Machine-learning estimates, not calculations

{"formula": "quartz (SiO2)", "sg": "P3221", "case": "V_Si vacancy next to a Cu interstitial", "xc": "estimated HSE06", "remark": "shallow levels aren't counted", "-1/-2 ionization level above the VBM [eV]": 5.02}
{"formula": "HfZrO4", "sg": "Pc", "case": "calcium atom occupying a hafnium site next to tungsten at a zirconium site, an ordered alloy", "xc": "ML-estimated HSE06", "remark": "shallow levels aren't counted", "E(-4/-5) − E_VBM [eV]": 5.32}
{"formula": "ceria (CeO2)", "case": "Be_Ce-Mo_Ce complex", "xc": "surrogate HSE06", "remark": "shallow levels aren't counted", "energy of the 0/-1 transition above the valence band top [eV]": 2.85}
{"formula": "ZnTe", "sg": "F-43m", "case": "nearest-neighbor pair of an extra, interstitial chromium atom and sulfur at a tellurium site", "xc": "estimated HSE06", "remark": "shallow levels aren't counted", "transition level for +1/0 relative to the VBM [eV]": 0.87}
{"formula": "α-Al2O3", "sg": "R-3c", "case": "substitutional Na on the Al site paired with Re occupying one Al site at nearest-neighbour distance", "xc": "ML-HSE06", "remark": "shallow levels aren't counted", "thermodynamic 0/-1 level above the valence band [eV]": 3.81}
{"formula": "cubic Y2O3", "sg": "Ia-3", "case": "complex of the Mn-on-Y substitution and interstitial Ni at nearest-neighbour separation", "xc": "ML-estimated HSE06", "remark": "shallow levels aren't counted", "transition level above valence band (+1/0) [eV]": 2.24}
{"formula": "hafnon (HfSiO4)", "case": "complex of silicon-site tantalum and an interstitial vanadium atom", "xc": "ML-HSE06", "remark": "shallow levels aren't counted", "ε(2-/-) − Ev [eV]": 6.29}
{"formula": "diamond", "case": "H atom at an interstitial site beside substitutional B on the C sublattice", "xc": "estimated HSE06", "remark": "shallow levels aren't counted", "transition level above valence band (-1/-2) [eV]": 5.05}
{"formula": "polar orthorhombic HfO2", "case": "Be at a site normally held by Hf with Be occupying one Hf site as its nearest neighbour", "xc": "surrogate HSE06", "remark": "shallow levels aren't counted", "-2/-4 level relative to the VBM [eV]": 2.15}
{"formula": "beta-Ga2O3", "sg": "C2/m", "case": "Fe at a site normally held by Ga as a nearest neighbour of a single Al atom replacing Ga", "xc": "ML-HSE06", "remark": "shallow levels aren't counted", "0/-1 ionization level above the VBM [eV]": 3.78}
{"formula": "bulk hexagonal BN", "case": "Ta_B-H_i complex", "xc": "ML-predicted HSE06", "remark": "shallow levels aren't counted", "E(0/-1) − E_VBM [eV]": 4.64}
{"formula": "Ge-I", "case": "nearest-neighbor pair of interstitial Ge and substitutional Ag on the Ge sublattice", "xc": "ML-estimated HSE06", "remark": "shallow levels aren't counted", "transition level for +1/0 relative to the VBM [eV]": 0.47}
{"formula": "zinc-blende ZnSe", "case": "nearest-neighbour pair of I on the Se sublattice and Si substituting for Zn", "xc": "surrogate HSE06", "remark": "shallow levels aren't counted", "+3/+1 level relative to the VBM [eV]": 1.27}
{"formula": "wurtzite GaN", "sg": "P63mc", "case": "Li on Ga's site next to Na on Ga's site", "xc": "ML-estimated HSE06", "remark": "shallow levels aren't counted", "(-2/-3) level measured from the valence band maximum [eV]": 1.69}
{"formula": "beta-Si3N4", "case": "complex of oxygen in place of one nitrogen atom and yttrium on the silicon site", "xc": "surrogate HSE06", "remark": "shallow levels aren't counted", "ε(-2/-4) − E_V [eV]": 5.67}
{"formula": "w-AlN", "case": "Nb_Al-O_N pair", "xc": "estimated HSE06", "remark": "shallow levels aren't counted", "+2/+1 thermodynamic level (from VBM) [eV]": 2.89}